# Predictions of a model fitted to DFT for real and hypothetical materials

Calculations on TiMnPdGa (I-4m2, #119) with ML-r2SCAN yield an average sound velocity of 2.67 km/s.
With ML-r2SCAN, we obtain for VMo5Ge2 (P-4m2) an average sound velocity of 4.10 km/s.
With ML-r2SCAN, we obtain for Ti2TaCr3 (P4/mmm, #123) an average sound velocity of 2.84 km/s.
With ML-r2SCAN, we obtain for Ba2InTi7 (P-4m2) an average sound velocity of 2.47 km/s.
Calculations on Ni5Pt6 (Cmmm, #65) with ML-r2SCAN yield an average sound velocity of 2.62 km/s.
Calculations on BaIr2 (Fd-3m, #227) with ML-r2SCAN yield an average sound velocity of 1.92 km/s.
Calculations on Y2IrSb (P21/m, #11) with ML-r2SCAN yield an average sound velocity of 2.47 km/s.
Calculations on In2AsTe (R-3m, #166) with ML-r²SCAN+rVV10 yield an average sound velocity of 2.40 km/s.
Calculations on MgTa5CoRu3Au4 (Cmm2) with ML-r2SCAN yield an average sound velocity of 2.47 km/s.
With ML-r2SCAN, we obtain for YPd2GeSi (I4/mmm, #139) an average sound velocity of 2.82 km/s.
With ML-r2SCAN, we obtain for LaMg4Al2GaCo4 (P4mm, #99) an average sound velocity of 3.36 km/s.
With ML-r2SCAN, we obtain for Sc4Ni2As2PS3 (P31m, #157) an average sound velocity of 3.81 km/s.